ML estimates for known or invented materials (not simulated directly).

We ran ML-HSE06 on interstitial La in La6RhO12 (P-1) (remark: further charges may be stable) and found that its ε(0/-) − E_v is 1.78 eV.
We ran ML-HSE06 on Br_S in wurtzite-stannite Cu2MgSnS4 (remark: further charges may be stable) and found that its ε(0/-) − E_v is 1.23 eV.
When O_Cd in zinc-blende CdO is calculated with ML-DD-RSH-CAM (remark: further charges may be stable), the ε(0/-) − E_v is 1.72 eV.
We ran ML-HSE06 on Va_Cs in hexagonal CsTlSc2S4 (P-6m2) (remark: further charges may be stable) and found that its ε(0/-) − E_v is 0.05 eV.
When Li_Mg in triclinic MgGeN2 (P1) is calculated with ML-r2SCAN with HSE06 band edges (remark: further charges may be stable), the ε(0/-) − E_v is 1.02 eV.
We ran ML-r2SCAN with HSE06 band edges on Na_Mg in orthorhombic MgSe2O5 (Pbcn) (remark: further charges may be stable) and found that its ε(0/-) − E_v is 0.67 eV.
When N_O in tetragonal Ta9VO25 (I-4) is calculated with ML-HSE06 (remark: further charges may be stable), the ε(0/-) − E_v is 1.64 eV.
When C_As in trigonal CaMg2SbAs (P3m1) is calculated with ML-r2SCAN with HSE06 band edges (remark: further charges may be stable), the ε(0/-) − E_v is 0.11 eV.